Estimates from a network trained on simulations for possibly hypothetical materials:

formula & space group & theory & remark & result \\
\hline
Mo$_{5}$Al$_{3}$ (110) surface & P4/mmm, #123 & ML-DFT-r2SCAN & - & work function φ 4.6 eV \\
cubic Sr$_{2}$Ta$_{2}$O$_{7}$ (100) with a LiCl (100) overlayer, coincidence cell 2 & - & ML-r²SCAN+rVV10 with HSE06 band edges & - & valence band offset ΔE$_{v}$ (positive if lower in the substrate) -1.9 eV \\
a-Te$_{24.7}$Ta$_{7.4}$O$_{67.9}$ & - & ML-r²SCAN+rVV10 & a learned potential made the glass & material density 6.0 g/cm3 \\
Zn3Te2Se & Cc & ML-r²SCAN+rVV10 & - & predicted band gap 1.8 eV \\